Properties predicted by machine learning for possibly hypothetical materials (not simulated directly):

[ML-r2SCAN] NaAl(AsO4)F (C2/c): formation energy = -2.4 eV/atom
[ML-r²SCAN+rVV10] Rb3InO3 (P21/m): formation energy = -1.5 eV/atom
[ML-r²SCAN+rVV10] MgZnNi3O8 (R-3m): formation energy = -1.3 eV/atom
[ML-r2SCAN] C5H6N2O4 (P-1): formation energy = -0.4 eV/atom
[ML-r2SCAN] La6Fe13Bi (I4/mcm): formation energy = 0.0 eV/atom
[ML-revTPSS] Mg6Ga6PdPt (P-31m): formation energy = -0.3 eV/atom
[ML-r2SCAN] Hf2Co4Ga3 (C2/m): formation energy = -0.3 eV/atom
[ML-r²SCAN+U] NiGeBO5 (Pnnm): formation energy = -1.8 eV/atom
[ML-r²SCAN+rVV10] Au2Zn3 (Cmcm): formation energy = -0.2 eV/atom
[ML-r2SCAN] Zn5TeIr3Pd4 (Pmc21): formation energy = -0.3 eV/atom
[ML-r²SCAN+rVV10] Sn2Ta3HS6 (P63/mcm): formation energy = -0.9 eV/atom
[ML-r2SCAN] Y2CuScTe5 (Cmc21): formation energy = -1.3 eV/atom